Rough figures, taken from calculations and perturbed at random

{"formula": "monoclinic HfO2", "case": "substitutional Ba on the Hf sublattice next to Ca on the Hf site", "xc": "approximate HSE06", "remark": "the host may rearrange around Ba_Hf–Ca_Hf(+1); a lower state of Ba_Hf–Ca_Hf(+1) may be missing; the host may rearrange around Ba_Hf–Ca_Hf(0)", "ε(+1/0) − E_V [eV]": 0.77}